ML estimates.

Calculations on Hf$_{4}$CN$_{3}$ in I4/mmm, tetragonal with ML-DFT-PBEsol yield a B$_{0}$ of 276 GPa.
Calculations on CuPdSrSb$_{2}$ in I-4m2, tetragonal with ML-DFT-r2SCAN yield a B$_{0}$ of 70 GPa.
With ML-DFT-r2SCAN, we obtain for Zn$_{2}$CaAu in Fm-3m, cubic a B$_{0}$ of 69 GPa.
With ML-DFT-r2SCAN, we obtain for In$_{3}$Sr$_{2}$Ba$_{3}$ in Immm, orthorhombic a B$_{0}$ of 20.3 GPa.